Surrogate-model predictions

An interstitial Cr atom as a nearest neighbour of an interstitial Cu atom in Si-I was studied in ML-estimated HSE06, where its binding energy (positive if they attract) (between neutral defects) equals 0.66 eV.